# Properties predicted by machine learning (not calculations)

ML-r²SCAN gives Ni and Al on each other's sites in ScNi4Al3 (space group R-3m) (charge: 0) an energy to exchange two nearby atoms of 1.28 eV. ML-r²SCAN predicts that N and Zr on each other's sites in Zr3N4 (space group Pnma) (charge: 0) has an energy to exchange two nearby atoms of 10.79 eV. ML-r²SCAN predicts that Sn/Pd site exchange in Pd₂SnC (space group P6₃/mmc) (charge: 0) has an energy to exchange two nearby atoms of 2.58 eV. ML-r2SCAN+rVV10 predicts that Te and Cd on each other's sites in Cd4TeS3 (space group R3m) (charge: 0) has an energy to exchange two nearby atoms of 3.57 eV. ML-r²SCAN gives O/Ba site exchange in BaZn₂Hf₂O₇ (space group I4/mmm) (charge: 0) an energy to exchange two nearby atoms of 7.78 eV. ML-r²SCAN gives Mg/Cu site exchange in Mg₄Cu₃ (space group P6/mmm) (charge: 0) an energy to exchange two nearby atoms of 0.96 eV. ML-r²SCAN predicts that Al and Ge on each other's sites in Al3InGe4As4 (space group C2/c) (charge: 0) has an energy to exchange two nearby atoms of 0.51 eV. ML-r²SCAN gives Sn and Sc on each other's sites in ScNi4Sn (space group F-43m) (charge: 0) an energy to exchange two nearby atoms of 0.89 eV. ML-r²SCAN gives N/C site exchange in C₇H₄BrNO₃ (space group C2/c) (charge: 0) an energy to exchange two nearby atoms of 1.02 eV. ML-r²SCAN predicts that Cu and Lu on each other's sites in LuCuO2 (space group R-3m) (charge: 0) has an energy to exchange two nearby atoms of 3.44 eV. ML-r²SCAN predicts that Ag/In site exchange in AgInSe₂ (space group I4̄2d) (charge: 0) has an energy to exchange two nearby atoms of 1.05 eV. ML-r²SCAN predicts that Pt/Sn site exchange in Pt₃SnBi₂ (space group Cmcm) (charge: 0) has an energy to exchange two nearby atoms of 2.24 eV. ML-r²SCAN predicts that Mn and Hf on each other's sites in MnHf4N5 (space group I4/m) (charge: 0) has an energy to exchange two nearby atoms of 1.06 eV. ML-r²SCAN predicts that V/Fe site exchange in VFe₂SiAs₂O₁₂ (space group P2) (charge: 0) has an energy to exchange two nearby atoms of 0.07 eV. ML-r2SCAN+rVV10 gives Cl/I site exchange in Cs₂PtI₂Cl₄ (space group P3̄) (charge: 0) an energy to exchange two nearby atoms of 0.27 eV. ML-r²SCAN gives In/Ca site exchange in Ca₃InTe₄ (space group Pm3̄m) (charge: 0) an energy to exchange two nearby atoms of 0.49 eV. ML-r²SCAN gives Cr/V site exchange in CrV₃ (space group Pm3̄m) (charge: 0) an energy to exchange two nearby atoms of 0.03 eV. ML-r2SCAN+rVV10 predicts that Cu/Sc site exchange in Sc₂CuAs (space group P2₁/m) (charge: 0) has an energy to exchange two nearby atoms of 3.01 eV. ML-r²SCAN predicts that Co/Ge site exchange in CaCoGe₂ (space group Cmcm) (charge: 0) has an energy to exchange two nearby atoms of 1.14 eV. ML-r²SCAN predicts that Mn/Sb site exchange in SrMnSbF (space group P4/nmm) (charge: 0) has an energy to exchange two nearby atoms of 5.31 eV. ML-r²SCAN gives In and Y on each other's sites in Y6InO12 (space group R-3) (charge: 0) an energy to exchange two nearby atoms of 0.71 eV. ML-r²SCAN gives Pd/Zr site exchange in Mg₂ZrPd (space group P4/nmm) (charge: 0) an energy to exchange two nearby atoms of 1.48 eV. ML-r²SCAN predicts that Cu/Si site exchange in Cu₂ZrSi (space group P6₃/mmc) (charge: 0) has an energy to exchange two nearby atoms of 1.40 eV. ML-r²SCAN gives Rh/C site exchange in CRh₃ (space group Pm3̄m) (charge: 0) an energy to exchange two nearby atoms of 2.74 eV. ML-r²SCAN predicts that Sb/Sn site exchange in SrGe₆Sn₃Sb (space group P6̄m2) (charge: 0) has an energy to exchange two nearby atoms of -0.11 eV. ML-r²SCAN gives Ba/Ti site exchange in BaTi₂O₄ (space group P1̄) (charge: 0) an energy to exchange two nearby atoms of 4.53 eV. ML-r²SCAN predicts that P/La site exchange in LaGa₂P₃ (space group Cmc2₁) (charge: 0) has an energy to exchange two nearby atoms of 3.53 eV. ML-r²SCAN predicts that Al and Mn on each other's sites in Mn8Al2Si (space group I-43m) (charge: 0) has an energy to exchange two nearby atoms of -0.01 eV. ML-r²SCAN gives Mn/S site exchange in Ni₇MnS₁₆ (space group R3̄) (charge: 0) an energy to exchange two nearby atoms of 3.15 eV. ML-r²SCAN gives Ga and Sc on each other's sites in Sc9Nb6Ga2Sn (space group Amm2) (charge: 0) an energy to exchange two nearby atoms of 0.95 eV. ML-r2SCAN+rVV10 gives Ag and S on each other's sites in AgNiS4 (space group P2/c) (charge: 0) an energy to exchange two nearby atoms of 1.74 eV. ML-r²SCAN gives Ag and Al on each other's sites in AgAlSe2 (space group I-42d) (charge: 0) an energy to exchange two nearby atoms of 1.79 eV.